Estimates for ideal, clean interfaces

P-6m2 WC(11-20) on P63/mmc ZrNi3(10-11)
functional: surrogate r2SCAN+rVV10
W_sep: 4.69 J/m^2

cubic FeRh (100) with a hexagonal YGa2 (0001) overlayer
functional: surrogate r2SCAN+rVV10
W_sep: 3.22 J/m^2

Fm-3m Pd(100) on I4/m Ga2Te5(101)
functional: surrogate r2SCAN+rVV10
remark: this method failed a lab check: work of separation
W_sep: 2.6 J/m^2

trigonal CaCd2As2 (0001) with a cubic AuZn (110) overlayer
functional: surrogate r2SCAN+rVV10
remark: this method failed a lab check: work of separation
W_sep: 1.11 J/m^2

P42/mnm GeO2(100) on Fm-3m Tl2PtCl6(111)
functional: surrogate r2SCAN+rVV10
W_sep: 0.24 J/m^2

Fm-3m Ir(111) on Cmc21 Y3GaO6(110)
functional: surrogate r2SCAN+rVV10
remark: this method failed a lab check: work of separation
W_sep: 1.27 J/m^2

cubic Ba3SnO (100) with a B20 PdGa (100) overlayer
functional: surrogate r2SCAN+rVV10
W_sep: 1.65 J/m^2

rhombohedral CuGaO2 (01-12) with a zircon-type ZrSiO4 (110) overlayer
functional: surrogate r2SCAN+rVV10
W_sep: 0.91 J/m^2